Compound & Space group & Case & Functional & Remark & Result \\
\hline
Cr$_3$VB$_8$ (001) & Cm, #8 & - & ML-r2SCAN meta-GGA & - & workfunction 5.4 eV \\
AlSiP & P3m1, #156 & sulfur substitutional on phosphorus (SP) & ML-HSE06 hybrid DFT & further charges may be stable & (+/0) defect level above the top of the valence band 1.6 eV \\
a-Ti$_{0.69}$In$_{0.31}$O$_{1.845}$ & - & - & ML-r2SCAN with HSE06's shift & a learned potential made the glass; this method failed a lab check & estimated band gap energy by the Tauc method 4.0 eV \\
TiSrF$_6$ & P4$_2$/mcm, #132 & titanium vacancy defect (VTi) & ML-DD-RSH-CAM & further charges may be stable & (+/0) defect level above the top of the valence band 3.9 eV \\
LaHTe & P-6m2, #187 & - & ML-r2SCAN meta-GGA & - & valence-band hole effective mass 0.6 m_e \\
Sr$_3$SbP & Pnma, #62 & - & ML-HSE06 hybrid DFT & - & optical dielectric constant 7.1 \\
CsThAgPo3 & P21/m & - & ML-r2SCAN+rVV10 & - & valence-band hole effective mass 0.8 m_e \\
CrTlGeSeS$_3$ & P-1, #2 & chromium-on-sulfur antisite (CrS) & an ML model of the study of a defect (r2SCAN+rVV10, against HSE06's band edges, with one trapped carrier's self-interaction removed) & further charges may be stable & mid-gap defect formation energy in the most favourable chemical-potential limit 2.8 eV \\